Machine-learning estimates, not calculations

With ML-predicted r²SCAN+rVV10, we obtain for a cubic VH<sub>2</sub> (111)/hexagonal Pt<sub>2</sub>Ge (10-11) junction a W<sub>sep</sub> of 2.3 J m-2. With ML-predicted r²SCAN+rVV10, we obtain for Pm-3n Mo3Ga(100) on Fd-3m ScNi2(100) a W<sub>sep</sub> of 5 J m-2.